Machine-learning estimates, not calculations

At the surrogate r2SCAN+rVV10 level, monoclinic TaS$_{3}$(10$\bar{1}$)/orthorhombic V$_{2}$B$_{3}$(010) shows an interfacial work of separation of 2.21 J/m^2.
According to surrogate r2SCAN+rVV10, cubic VH$_{2}$(111)/monoclinic Ni$_{3}$Sn$_{4}$(100) has an interfacial work of separation of 2.33 J/m^2.
At the surrogate r2SCAN+rVV10 level, tetragonal Hf$_{2}$Ge(101)/tetragonal BaS$_{3}$(101) (remark: this method failed a lab check: work of separation) shows an interfacial work of separation of 2.31 J/m^2.
According to surrogate r2SCAN+rVV10, cubic SrS(100)/rhombohedral NiCl$_{2}$(0001) has an interfacial work of separation of 0.31 J/m^2.
According to surrogate r2SCAN+rVV10, trigonal SiO$_{2}$(10$\bar{1}$1)/rhombohedral NaHF$_{2}$(01$\bar{1}$2) has an interfacial work of separation of 1.72 J/m^2.
At the surrogate r2SCAN+rVV10 level, cubic Laves phase HfMo$_{2}$(100)/tetragonal Pd$_{4}$Se(001) shows an interfacial work of separation of 5.55 J/m^2.
According to surrogate r2SCAN+rVV10, hexagonal AlN(10$\bar{1}$0)/orthorhombic Sb$_{2}$S$_{3}$(101) has an interfacial work of separation of 1.04 J/m^2.
At the surrogate r2SCAN+rVV10 level, Li(110) on TaN(10−11) (ε-TaN structure) (remark: this method has passed no lab check, and failed one on pairs that react) shows an interfacial work of separation of 2.32 J/m^2.